Learned estimates of DFT results for possibly hypothetical materials

largely disordered Zr3Cu/amorphous ZrO2 gate stack | ML-r²SCAN (remark: a learned potential made the glass; this method failed a lab check) | effective work function 3.65 eV
crystalline NbC/amorphous SiO2 gate stack | ML-r²SCAN (remark: a learned potential made the glass; this method failed a lab check) | effective work function 4.05 eV